{"formula": "Ni2NbGe", "sg": "P2_1/c", "xc": "ML-DFT (r2SCAN)", "estimated band-gap energy [eV]": 0.00}
{"formula": "Ca2TiO4", "sg": "Cc", "case": "vacancy-mediated Ca self-diffusion, ion charge: 2, path: the easiest", "xc": "ML-HSE06 on a learned potential's paths", "E_mig [eV]": 0.89}
{"formula": "Cu2InAlTe4", "sg": "I-42m", "case": "Mg on the Cu site", "xc": "ML-r²SCAN+rVV10 with HSE06 band edges", "remark": "further charges may be stable", "(+/0) charge transition level above the VBM [eV]": 1.16}
{"formula": "Sr3Al3V2Sn4Ir", "sg": "F-43m", "xc": "ML-DFT (PBEsol)", "G-modulus [GPa]": 34.7}
{"formula": "NaSbBi2Se6", "sg": "P2_1", "xc": "ML-r²SCAN+rVV10", "estimated band-gap energy [eV]": 0.90}
{"formula": "Ta2CrSi", "sg": "I4/mmm", "xc": "ML-DFT (r2SCAN)", "estimated band-gap energy [eV]": 0.00}
{"formula": "AlAs0.1875Sb0.8125/In0.625Al0.375As on InP(110)", "xc": "ML-HSE06 with spin–orbit coupling", "remark": "this method failed a lab check", "hole barrier from the first layer into the second layer [eV]": 0.51}
{"formula": "CuVO3", "sg": "R-3", "case": "N on the O site", "xc": "ML-r²SCAN with HSE06 band edges", "remark": "further charges may be stable", "(0/−) charge transition level above the VBM [eV]": 0.25}